Cr (111) (Im-3m) contact to PbO (100) (Pbcm) by ML-r²SCAN+rVV10 with HSE06 band edges (remark: this method failed a lab check) → Schottky barrier height for electrons 0.3 eV
PtSn2 (110) (Fm-3m) contact to Ho2O3 (110) (Ia-3) by ML-r²SCAN+rVV10 with HSE06 band edges (remark: this method failed a lab check; 4f levels left out) → Schottky barrier height for electrons 2.3 eV